Calculated results with some random noise added

3C-SiC, P on Si's site next to a vacancy of Si by approximate HSE06 (remark: P_Si–v_Si(+1) can rearrange into a lower defect; P_Si–v_Si can rearrange into a lower defect; v_Si can rearrange into a lower defect) -> fixed-charge binding energy for P_Si(+1) + v_Si(0) → P_Si–v_Si(+1) 0.26 eV
monoclinic HfO2, N on O's site next to N on O's site by approximate HSE06 -> binding energy (positive if they attract) (N_O(+2) + N_O(+2) → N_O–N_O(+4)) 3.46 eV